Estimates, from a fitted model

Columns: ML-estimated volume per atom [Å³/atom]; ML-estimated elastic modulus [GPa]; ML-estimated bulk modulus B [GPa]
Nd12BS8Br2N7 is 21 96 80
Mg<sub>2</sub>Fe(B<sub>3</sub>O<sub>6</sub>)<sub>2</sub> is 8.5 237 170
C<sub>13</sub>KMn<sub>3</sub>O<sub>21</sub>Rb<sub>2</sub> is 13.2 49.9 45
B<sub>2</sub>Cd<sub>5</sub>HfO<sub>10</sub> is 12.1 109 130
Na<sub>3</sub>WO<sub>3</sub>F<sub>3</sub> is 13.3 66 44
ErMg<sub>2</sub>B [Cmcm] is 19.5 91 63
Co<sub>2</sub>TeO<sub>6</sub> is 10.0 266 190
Ir<sub>6</sub>Cl<sub>2</sub>O<sub>11</sub> is 12.4 164 190
DyFe2Si2C is 13.4 229 160
Pb<sub>3</sub>Fe<sub>2</sub>F<sub>12</sub> is 14.4 57 45
InBaFe<sub>2</sub>Sb<sub>2</sub> is 25 73 51
InAlZnO4 is 11.2 202 180
GaH6Cl3O3 is 13.8 20.3 15
BaFeAgGe<sub>3</sub>O<sub>9</sub> is 14.4 90 100
Y<sub>3</sub>ZnSn<sub>3</sub>Rh<sub>3</sub> is 20 129 100
C7H13I2O is 11.6 10.8 9
SbSe<sub>2</sub>O<sub>6</sub> is 14.5 56 31
Cs<sub>6</sub>Fe<sub>2</sub>Co<sub>2</sub>Si<sub>9</sub>S<sub>26</sub> is 25 35.9 27
H<sub>6</sub>Zr<sub>3</sub>SN is 10.3 147 90
Ru(TiO3)2 is 10.6 248 220
Zn<sub>7</sub>P<sub>2</sub>H<sub>8</sub>O<sub>16</sub> [P2<sub>1</sub>/c] is 10.2 68 63
GaCo3 is 11.7 163 180
CaNi4Al8 [I4/mmm] is 15.0 176 110
MnAg<sub>2</sub>Se<sub>2</sub>S<sub>6</sub> is 22 32.6 28
CsTaH<sub>2</sub>S<sub>2</sub>O<sub>9</sub> is 14.5 39.9 23
TaTlB<sub>2</sub>O<sub>6</sub> is 13.4 77 56
Be<sub>0.92</sub>Ca<sub>0.08</sub>O is 8.3 248 160
Ca<sub>6</sub>TaSb<sub>2</sub>BiO<sub>7</sub> is 19.0 86 65
RbTmMo<sub>2</sub>O<sub>8</sub> is 16.2 54 46
MgZr<sub>2</sub>AgH<sub>8</sub> is 9.2 92 76
Ir0.25Sn0.75O2 is 11.6 239 210
C10Br8FNO2S [P-1] is 20 10.9 9